Calculated results with some random noise added

diamond cubic Si (Fd-3m), Ge on Si's site next to S on Si's site | approximate HSE | E(+2/+1) - E_VBM: 0.7 eV